| Formula | Space group | Theory | Visible light transmittance of a 10 nm film [%] |
|---|---|---|---|
| Ag6BaPd6 | Immm | ML-DFT (r2SCAN) | 32.4 |